# Surrogate-model predictions for materials that may not exist (not simulated directly)

[ML-HSE] Sc(OH)Br₂·5H₂O (space group P-1, no. 2): estimated band gap = 5.65 eV
[ML-r²SCAN] Sr10Ga9As6Ir3Rh2 (space group P63/mmc), (11-22) surface: surface energy = 0.88 J/m2